Surrogate-model predictions

Q: What does ML-r²SCAN+rVV10 give for a Fm3̄m Ir(111)/Pnma NiGe(001) stack?
A: The separation work is 3.43 J m-2.

Task: estimate the ML-r²SCAN+rVV10 result for a Pm3̄m CuAu₃(100)/C2/m CuAl(101̄) stack.
Answer: separation work 3.12 J m-2

Task: estimate the ML-r²SCAN+rVV10 result for a P4/mmm CoPt(100)/Fm3̄m Cu(110) stack.
Answer: separation work 3.74 J m-2

Q: What does ML-r²SCAN+rVV10 give for Os(0001) on B-ended TaB2(0001) (aluminium diboride structure) (remark: this method has passed no lab check, and failed one on pairs that react)?
A: The ideal work of separation (W_sep) is 4.31 J m-2.

Task: estimate the ML-r²SCAN+rVV10 result for a Pbcn AlTaO₄(010)/I4₁/amd SrCu₂O₂(100) stack.
Answer: separation work 1.23 J m-2

Q: What does ML-r²SCAN+rVV10 give for Fm-3m Al(111) on Pm-3m KMnF3(111) (remark: this method failed a lab check: work of separation)?
A: The separation work is 1.13 J m-2.

Task: estimate the ML-r²SCAN+rVV10 result for a P4/mmm FePt(100)/C2/m Sc₂Si₂O₇(110) stack (remark: this method failed a lab check: work of separation).
Answer: separation work 1.02 J m-2

Q: What does ML-r²SCAN+rVV10 give for a R3̄m KPrS₂(101̄4)/P4/nmm SmSF(001) stack?
A: The separation work is 0.58 J m-2.

Task: estimate the ML-r²SCAN+rVV10 result for a P6₃/mmc Ti₃Al(101̄0)/Cmc2₁ Mg₂PN₃(100) stack (remark: this method failed a lab check: work of separation).
Answer: separation work 2 J m-2

Q: What does ML-r²SCAN+rVV10 give for P42/mnm CrO2(101) on I4/mmm In(001)?
A: The separation work is 1.5 J m-2.

Q: What does ML-r²SCAN+rVV10 give for a P6₃/mmc PtSn(101̄0)/R3̄m KYS₂(0001) stack (remark: this method failed a lab check: work of separation)?
A: The separation work is 0.35 J m-2.

Task: estimate the ML-r²SCAN+rVV10 result for NiSi₂(110) (fluorite structure) with a Ta(110) overlayer (remark: this method has passed no lab check, and failed one on pairs that react).
Answer: ideal work of separation (W_sep) 4.09 J m-2

Q: What does ML-r²SCAN+rVV10 give for P6222 TaGe2(10-11) on P-6m2 ZrTe(10-10)?
A: The separation work is 0.96 J m-2.

Q: What does ML-r²SCAN+rVV10 give for a Fdd2 Sr₃As₄(010)/Fdd2 Sr₃P₄(010) stack?
A: The separation work is 1.22 J m-2.

Task: estimate the ML-r²SCAN+rVV10 result for P-3m1 Sb2Te(0001) on I4/mmm Tb2O2Te(103) (remark: this method failed a lab check: work of separation).
Answer: separation work 0.45 J m-2

Q: What does ML-r²SCAN+rVV10 give for a Cmc2₁ Mg₂PN₃(100)/P4₂/mnm MgF₂(101) stack?
A: The separation work is 1.64 J m-2.